Machine-learning estimates, not calculations

When Fd-3m LiZn(110) on Pm-3m YPd3(100) is calculated with estimated r2SCAN+rVV10, the work of interfacial separation is 3.18 J/m2. We ran estimated r2SCAN+rVV10 on the In(001) (I4/mmm)/ZrSi2(001) (Cmcm) interface and found that its work of interfacial separation is 1.47 J/m2. When the TiTe2(0001) (P-3m1)/In2Ge2O7(110) (C2/m) interface is calculated with estimated r2SCAN+rVV10 (remark: this method failed a lab check: work of separation), the work of interfacial separation is 0.32 J/m2. When I4/mmm Ca2ZnN2(001) on P42/nmc ZrO2(100) is calculated with estimated r2SCAN+rVV10, the work of interfacial separation is 2.06 J/m2.